Surrogate-model predictions

Compound  Theory  Work of interfacial separation [J/m²]
rock-salt NbN (100) with a monoclinic Nb$_2$Se$_3$ (10$\bar{1}$) overlayer  surrogate r²SCAN+rVV10  1.17
ε-Ni$_3$N (11$\bar{2}$1) with a hexagonal Zr (10$\bar{1}$1) overlayer  surrogate r²SCAN+rVV10  5.4